Machine-learning estimates, not calculations

crystal, symmetry, system, method, remark, result
4H-silicon carbide, -, O at the C position paired with Cl at an interstitial site (O_{C}–Cl_{i}), surrogate hybrid DFT (HSE06), -, pairing energy (positive if bound) for Fermi energy at the conduction band edge 1.92 eV
GaAs, F-43m, "Mn migration by the interstitial mechanism, zinc-blende, charge +3", ML-predicted hybrid DFT (HSE06), -, migration barrier 0.89 eV
ceria (CeO2), Fm-3m, Ge on Ce's site next to Lu on Ce's site, ML-hybrid DFT (HSE06), -, pairing energy (positive if bound) for Ge_{Ce}′′ + Lu_{Ce}′ → (Ge_{Ce}–Lu_{Ce})′′′ -0.02 eV
zircon-type hafnium orthosilicate, -, Ag at the Hf position paired with C at the Hf position (Ag_{Hf}–C_{Hf}), estimated hybrid DFT (HSE06), shallow levels aren't counted, charge-state transition level (+/0) referenced to the VBM 0.64 eV
α-aluminium oxide, R-3c, W at the Al position paired with an Al monovacancy (W_{Al}–V_{Al}), ML-hybrid DFT (HSE06), shallow levels aren't counted, charge-state transition level (−/2−) referenced to the VBM 4.71 eV
α-quartz silicon dioxide, -, Li at the Si position paired with K at an interstitial site (Li_{Si}–K_{i}), ML-hybrid DFT (HSE06), -, pairing energy (positive if bound) for Fermi energy at the valence band edge 0.22 eV
HfO2, Pca21, Al on Hf's site next to a vacancy of Hf, ML-hybrid DFT (HSE06), -, pairing energy (positive if bound) for neutral defects 1.16 eV
β-silicon nitride, -, "interstitial Nb diffusion, q=+3", ML-predicted DFT (r2SCAN), -, migration barrier 0.87 eV
cubic diamond (carbon), -, substitutional As paired with substitutional Fe (As_{C}–Fe_{C}), ML-hybrid DFT (HSE06), shallow levels aren't counted, charge-state transition level (0/−) referenced to the VBM 4.04 eV
alpha-quartz germanium oxide, -, Lu at the Ge position paired with Zn at the Ge position (Lu_{Ge}–Zn_{Ge}), surrogate hybrid DFT (HSE06), -, pairing energy (positive if bound) for neutral defects 1.63 eV
Si (silicon), -, H at an interstitial site paired with Li at an interstitial site (H_{i}–Li_{i}), ML-hybrid DFT (HSE06), -, pairing energy (positive if bound) for Fermi energy at the conduction band edge 1.09 eV
cubic yttrium(III) oxide, -, Ca at the Y position paired with Ga at the Y position (Ca_{Y}–Ga_{Y}), ML-estimated hybrid DFT (HSE06), shallow levels aren't counted, charge-state transition level (0/−) referenced to the VBM 1.02 eV
bixbyite indium sesquioxide, -, Zr at the In position paired with a native In interstitial (Zr_{In}–In_{i}), ML-predicted hybrid DFT (HSE06), shallow levels aren't counted, charge-state transition level (4+/2+) referenced to the VBM 2.08 eV
β-gallia, C2/m, Ga monovacancy paired with vanadium at an interstitial site, estimated hybrid DFT (HSE06), shallow levels aren't counted, charge-state transition level (3+/2+) referenced to the VBM 0.43 eV
GaN (gallium(III) nitride), -, Fe at the Ga position paired with Mn at the Ga position (Fe_{Ga}–Mn_{Ga}), surrogate hybrid DFT (HSE06), -, pairing energy (positive if bound) for Fe_{Ga}^{×} + Mn_{Ga}′ → (Fe_{Ga}–Mn_{Ga})′ 0.22 eV
zinc-blende AlAs, F-43m, Si on Al's site next to interstitial Cr, ML-hybrid DFT (HSE06), shallow levels aren't counted, charge-state transition level (2+/+) referenced to the VBM 0.88 eV
CdTe (cadmium telluride), -, Y at the Cd position paired with a Te monovacancy (Y_{Cd}–V_{Te}), ML-predicted hybrid DFT (HSE06), -, pairing energy (positive if bound) for Y_{Cd}^{•} + V_{Te}^{••} → (Y_{Cd}–V_{Te})^{•••} -0.58 eV
Si2N2O (disilicon dinitride oxide), Cmc21, Ag at the Si position paired with P at the O position (Ag_{Si}–P_{O}), ML-hybrid DFT (HSE06), shallow levels aren't counted, charge-state transition level (3+/2+) referenced to the VBM 1.06 eV
hexagonal boron nitride, -, "interstitial Re diffusion, q=+3", estimated hybrid DFT (HSE06), -, migration barrier 0.97 eV
hexagonal lanthanum(III) oxide, P-3m1, Mn at the La position paired with a native O interstitial (Mn_{La}–O_{i}), ML-estimated hybrid DFT (HSE06), -, pairing energy (positive if bound) for Mn_{La}^{••} + O_{i}^{×} → (Mn_{La}–O_{i})^{••} 0.42 eV
AlN (aluminum nitride), -, Sn at the Al position paired with Ta at the Al position (Sn_{Al}–Ta_{Al}), ML-predicted hybrid DFT (HSE06), shallow levels aren't counted, charge-state transition level (−/2−) referenced to the VBM 5.58 eV
InP (indium(III) phosphide), -, H at an interstitial site paired with vanadium at an interstitial site, estimated hybrid DFT (HSE06), shallow levels aren't counted, charge-state transition level (+/0) referenced to the VBM 1.14 eV
CuAu-I ordered In0.5Ga0.5As, P-4m2, "Al at the In position paired with Cl at an interstitial site (Al_{In}–Cl_{i}), an ordered alloy", ML-estimated hybrid DFT (HSE06), -, pairing energy (positive if bound) for Al_{In}^{×} + Cl_{i}′ → (Al_{In}–Cl_{i})′ 0.25 eV
ordered Hf0.5Zr0.5O2, Pc, "N at the O position paired with Y at the Hf position (N_{O}–Y_{Hf}), an ordered alloy", ML-hybrid DFT (HSE06), shallow levels aren't counted, charge-state transition level (4+/3+) referenced to the VBM 1.25 eV
InGaZnO4, P2/m, "Na on Zn's site next to W on In's site, an ordered alloy", estimated hybrid DFT (HSE06), -, pairing energy (positive if bound) for Na_{Zn}′ + W_{In}^{••} → (Na_{Zn}–W_{In})^{•} 0.75 eV
alpha-beryllia, -, Cr at an interstitial site paired with F at an interstitial site (Cr_{i}–F_{i}), ML-hybrid DFT (HSE06), -, pairing energy (positive if bound) for neutral defects 5.08 eV
cubic Sc2O3, Ia-3, interstitial Cu next to interstitial H, ML-hybrid DFT (HSE06), shallow levels aren't counted, charge-state transition level (4+/3+) referenced to the VBM 0.16 eV
ZrSiO4 (zirconium orthosilicate), I41/amd, Ge at the Si position paired with Y at the Zr position (Ge_{Si}–Y_{Zr}), ML-hybrid DFT (HSE06), -, pairing energy (positive if bound) for Ge_{Si}′′ + Y_{Zr}′ → (Ge_{Si}–Y_{Zr})′′′ -0.44 eV